Output of a DFT surrogate for known or invented materials (not calculations).

Task: estimate the ML-r2SCAN+rVV10 with HSE06 band edges result for Ru$_5$Si$_3$ (110) [Pbam]/CdS (10$\bar{1}$0) [P6$_3$mc] (remark: this method failed a lab check).
Answer: electron barrier 0.31 eV